crystal	method	remark	p-type barrier height [eV]
MoN(10-10) [P6_3mc]/CoAl2O4(100) [Fd-3m] interface	ML-r²SCAN+rVV10 with HSE06 band edges	this method failed a lab check	2.50
Sr(10-10) [P6_3/mmc]/PbTiO3(210) [P4mm] interface	ML-r²SCAN+rVV10 with HSE06 band edges	this method failed a lab check	2.58
P42/mnm RuO2(110) on F-43m GaN(110)	ML-r²SCAN+rVV10 with HSE06 band edges	this method failed a lab check	1.25
Y2C3(100) [I-43d]/BaSnO3(110) [Pm-3m] interface	ML-r²SCAN+rVV10 with HSE06 band edges	this method failed a lab check	3.26
Ag(110) [Fm-3m]/Rb2SnCl6(110) [Fm-3m] interface	ML-r²SCAN+rVV10 with HSE06 band edges	this method failed a lab check	3.56
PrCd(110) [Pm-3m]/Bi12SiO20(110) [I23] interface	ML-r²SCAN+rVV10 with HSE06 band edges	this method failed a lab check; 4f levels left out	2.71
Pm-3m PdCu3(110) on Pnma Sb2S3(100)	ML-r²SCAN+rVV10 with HSE06 band edges	this method failed a lab check	1.14
Fm-3m ErSb(100) on Cc Cu2GeS3(010)	ML-r²SCAN+rVV10 with HSE06 band edges	this method failed a lab check; 4f levels left out	0.73
Fm-3m Pb(111) on I4/mmm Ba4As2O(001)	ML-r²SCAN+rVV10 with HSE06 band edges	this method failed a lab check	0.87
LaB6(111) [Pm-3m]/BaF2(110) [Fm-3m] interface, lattice match 3	ML-r²SCAN+rVV10 with HSE06 band edges	this method failed a lab check	6.24
Ta(110) [Im-3m]/SnO(001) [P4/nmm] interface	ML-r²SCAN+rVV10 with HSE06 band edges	this method failed a lab check	0.37
TbZn(100) [Pm-3m]/MgO(100) [Fm-3m] interface	ML-r²SCAN+rVV10 with HSE06 band edges	this method failed a lab check; 4f levels left out	4.59
NbN(10-10) [P-6m2]/BaCu2S2(001) [Pnma] interface	ML-r²SCAN+rVV10 with HSE06 band edges	this method failed a lab check	0.61
ScAl3(110) [Pm-3m]/CaF2(111) [Fm-3m] interface	ML-r²SCAN+rVV10 with HSE06 band edges	this method failed a lab check	7.30
Fd-3m ScNi2(100) on Fm-3m KH(100)	ML-r²SCAN+rVV10 with HSE06 band edges	this method failed a lab check	3.94
HoS(100) [Fm-3m]/InGaP2(112) [P-4m2] [zincblende (110)] interface, lattice match 3	ML-r²SCAN+rVV10 with HSE06 band edges	this method failed a lab check; 4f levels left out	0.81
Pm-3m NbIr3(100) on P-3m1 La2O2S(0001), fit 2	ML-r²SCAN+rVV10 with HSE06 band edges	this method failed a lab check	2.81
YPt2(100) [Fd-3m]/Li2PdO2(001) [Immm] interface	ML-r²SCAN+rVV10 with HSE06 band edges	this method failed a lab check	2.21
NbN(100) [Fm-3m]/BAs(110) [F-43m] interface	ML-r²SCAN+rVV10 with HSE06 band edges	this method failed a lab check	0.20
TbHg(111) [Pm-3m]/BaB2Se6(001) [Cmce] interface	ML-r²SCAN+rVV10 with HSE06 band edges	this method failed a lab check; 4f levels left out	1.68
P42/n Zr3Si(100) on F-43m ScPtSb(110)	ML-r²SCAN+rVV10 with HSE06 band edges	this method failed a lab check	-0.08
AuSn4(110) [Ccce]/WSe2(0001) [P6_3/mmc] interface	ML-r²SCAN+rVV10 with HSE06 band edges	this method failed a lab check	0.86
Fm-3m Al(100) on C2/c Nb2O5(001)	ML-r²SCAN+rVV10 with HSE06 band edges	this method failed a lab check	3.93
PtSn2(111) [Fm-3m]/Ba2SnO4(001) [I4/mmm] interface	ML-r²SCAN+rVV10 with HSE06 band edges	this method failed a lab check	3.22